Machine-learning estimates, not calculations

We ran estimated HSE06 on Pd on Si's site next to S on C's site in 4H-SiC (space group P63mc) (remark: shallow levels aren't counted) and found that its E(+2/+1) - E_VBM is 0.17 eV.
We ran ML-estimated HSE06 on Cuᵢ-Fᵢ in m-HfO₂ (remark: shallow levels aren't counted) and found that its E(+1/0) - E_VBM is 2.62 eV.